- Ca$_5$Pd$_2$ (C2/c): ML-DFT-r2SCAN shear modulus 13.5 GPa
- NdLuTeO$_6$ (P4$_2$nm): ML-r2SCAN+U shear modulus 68 GPa
- Ni2(OH)3Cl (Pnma): ML-DFT-r2SCAN shear modulus 33.2 GPa
- Er2NiGe2 (C2/m): ML-DFT-r2SCAN shear modulus 63 GPa
- LiMnAsO$_4$ (P2$_1$): ML-r2SCAN+U shear modulus 29.5 GPa
- Li9TiAl5Pt4 (Amm2): ML-DFT-r2SCAN shear modulus 42.9 GPa
- Rb6NaMnRe3Cl22 (Cmm2): ML-r2SCAN+rVV10 shear modulus 8.1 GPa
- Rb$_3$Al$_2$Bi$_3$ (Cmcm): ML-r2SCAN+rVV10 shear modulus 10.6 GPa